Estimates from a network trained on simulations (not calculations).

amorphous Mg-Si-Al-O (cation ratio Mg:Si:Al = 45:41:14); an ML model of a learned potential; density: 2.65 g/cm³
amorphous La₁₉.₉Mg₁₅.₄Si₆.₂Ti₂.₆O₄₁.₉N₁₄; an ML model of a learned potential; density: 4.85 g/cm³
amorphous germanium-sulfur (31 at.% Ge and 69 at.% S); an ML model of a learned potential; density: 2.34 g/cm³
amorphous Mg-Si-Ti-O (cation ratio Mg:Si:Ti = 48:43:9); an ML model of a learned potential; density: 2.73 g/cm³
amorphous As78Sr22 oxide; an ML model of a learned potential; density: 3.85 g/cm³
amorphous Al/Ta-doped SiO₂ (15 cation % Al and 6 cation % Ta); an ML model of a learned potential; density: 2.53 g/cm³
amorphous germanium-tellurium-sulfur (13 at.% Ge, 13 at.% Te and 74 at.% S); an ML model of a learned potential; density: 2.82 g/cm³
amorphous Si80Mg13Ti7 oxynitride with 37% N; an ML model of a learned potential; density: 2.70 g/cm³
amorphous germanium-tellurium-selenium (14 at.% Ge, 37 at.% Te and 49 at.% Se); an ML model of a learned potential; density: 4.73 g/cm³
amorphous Si₃₂.₆Y₅.₈O₃₇N₂₄.₆; an ML model of a learned potential; density: 3.07 g/cm³
amorphous (Si₀.₆₇Ti₀.₃₃)O₂; an ML model of a learned potential; density: 2.59 g/cm³
amorphous Y₂₁.₆Si₁₄.₁Al₅.₈O₃₆.₉N₂₁.₆; an ML model of a learned potential; density: 4.25 g/cm³